These calculated values have been blurred a little, so none is exact

compound & symmetry & system & theory & remark & result \\
\hline
alpha-quartz silica & P3221 & B_Si-H_i complex & approximate HSE06 hybrid DFT & B_Si–H_i(-2) is lower with its parts further apart; the host may rearrange around B_Si–H_i(-2) & (0/2-) thermodynamic transition level above the valence band edge 7.09 eV \\
β-silicon nitride & - & Si_N-v_N complex & approximate HSE06 hybrid DFT & - & (0/2-) thermodynamic transition level above the valence band edge 3.08 eV \\
α-Al2O3 & R-3c & La on Al's site next to Zn on Al's site & approximate HSE06 hybrid DFT & - & binding energy (energy cost of separating the pair) for La_Al^{+} + Zn_Al^{0} → (La_Al-Zn_Al)^{+} 0.28 eV \\
4H-silicon carbide & P63mc & B_C-C_i complex & approximate HSE06 hybrid DFT & B_C–C_i(+1) has rearranged away from the named sites & binding energy (energy cost of separating the pair) for B_C^{-} + C_i^{2+} → (B_C-C_i)^{+} 3.41 eV \\
wurtzite aluminum nitride & - & Ca_Al-Ga_Al complex & approximate HSE06 hybrid DFT & - & binding energy (energy cost of separating the pair) for Ca_Al^{0} + Ga_Al^{0} → (Ca_Al-Ga_Al)^{0} -0.42 eV \\
wurtzite gallium nitride & - & P_N-Sc_Ga complex & approximate HSE06 hybrid DFT & - & binding energy (energy cost of separating the pair) for neutral pair from neutral constituents -0.03 eV \\
ordered Hf0.5Zr0.5O2 & Pc & Al_Hf-W_Hf complex, chemically ordered alloy & approximate HSE06 hybrid DFT & - & binding energy (energy cost of separating the pair) for neutral pair from neutral constituents 2.9 eV \\
monoclinic hafnium oxide & P21/c & F_O-Zr_Hf complex & approximate HSE06 hybrid DFT & - & binding energy (energy cost of separating the pair) for F_O^{0} + Zr_Hf^{0} → (F_O-Zr_Hf)^{0} 0.61 eV \\
diamond-cubic germanium & - & As_Ge-Ga_Ge complex & approximate HSE06 hybrid DFT & - & binding energy (energy cost of separating the pair) for E_F at midgap 0.64 eV \\
CuAu-I ordered InGaAs2 & P-4m2 & Sn on In's site next to a vacancy of As, an ordered alloy & approximate HSE06 hybrid DFT & - & binding energy (energy cost of separating the pair) for E_F at the VBM -0.45 eV \\
β-gallium oxide & - & Fe_Ga-Hf_Ga complex & approximate HSE06 hybrid DFT & - & binding energy (energy cost of separating the pair) for E_F at midgap 0.01 eV \\
monoclinic zirconia & - & Al_Zr-Al_Zr complex & approximate HSE06 hybrid DFT & - & binding energy (energy cost of separating the pair) for Al_Zr^{-} + Al_Zr^{-} → (Al_Zr-Al_Zr)^{2-} 0.23 eV \\